Rough figures, taken from calculations and perturbed at random

ordered Hf0.5Zr0.5O2 [Pc], Al substitutional on Zr paired with a Ti substitutional on Hf (Al_Zr–Ti_Hf), long-range-ordered alloy; approximate HSE06; pairing energy (energy released on pairing) for Al_Zr′ + Ti_Hf′′ → (Al_Zr-Ti_Hf)′′′: 0.32 eV
baddeleyite-type hafnium oxide, S substitutional on O paired with a Sr substitutional on Hf (S_O–Sr_Hf); approximate HSE06; pairing energy (energy released on pairing) for EF at midgap: 0.54 eV
zinc-blende GaAs [F-43m], B on Ga's site next to In on Ga's site; approximate HSE06; pairing energy (energy released on pairing) for EF at midgap: 0.35 eV
quartz (silica) [P3221], Al substitutional on Si paired with an As substitutional on Si (Al_Si–As_Si); approximate HSE06; pairing energy (energy released on pairing) for EF at the VBM: 0.05 eV
hexagonal boron nitride, Al substitutional on B paired with a Be substitutional on B (Al_B–Be_B); approximate HSE06; pairing energy (energy released on pairing) for Al_B^× + Be_B^× → (Al_B-Be_B)^×: 0.71 eV
α-SnO [P4/nmm], Ga on Sn's site next to a vacancy of O; approximate HSE06; pairing energy (energy released on pairing) for neutral defects: 0.29 eV
4H-silicon carbide, silicon divacancy (Vac_Si–Vac_Si); approximate HSE06 (remark: v_Si–v_Si(0) can rearrange into a lower defect; v_Si can rearrange into a lower defect); pairing energy (energy released on pairing) for neutral defects: 0.8 eV
zinc blende Si0.5Ge0.5, As substitutional on Si paired with an As substitutional on Si (As_Si–As_Si), long-range-ordered alloy; approximate HSE06 (remark: As_Si–As_Si(+2) can rearrange into a lower defect; As_Si–As_Si can rearrange into a lower defect); pairing energy (energy released on pairing) for As_Si^• + As_Si^• → (As_Si-As_Si)^••: -0.45 eV
m-zirconia, Ta substitutional on Zr paired with an O vacancy defect (Ta_Zr–Vac_O); approximate HSE06; pairing energy (energy released on pairing) for neutral defects: 0.69 eV
theta-alumina, F substitutional on O paired with a Ga substitutional on Al (F_O–Ga_Al); approximate HSE06; pairing energy (energy released on pairing) for EF at the CBM: 1.94 eV
MgO [Fm-3m], vacancy of O next to a vacancy of O; approximate HSE06; pairing energy (energy released on pairing) for Vac_O^× + Vac_O^• → (Vac_O-Vac_O)^•: 0.44 eV
wurtzite GaN [P63mc], Fe on Ga's site next to Li on Ga's site; approximate HSE06; pairing energy (energy released on pairing) for EF at the VBM: 0.38 eV